Estimates, from a fitted model

Table. ML-estimated Debye temperature θ_D [kelvin].
CrHf4Si3 is 363
Ta0.1Hf0.9 is 192
Al3Ti4TaRe2 is 357
Al8Ni3 is 549
TmGePt is 262
Co6W6Sb is 352
Ba0.85Ir4Bi0.48As11.52 is 296
Yb3(B3Ru4)2 is 354
Cu2.98Sn0.8Ge0.2 is 305
Co4LiGa is 385
Ga0.7Mn0.3 is 357
EuCr2Sb2 is 207
HfMg2Al4Rh is 397
SrCu2As1.9Sb0.1 is 251
YBaAs2 is 250
TaCuSe2 is 209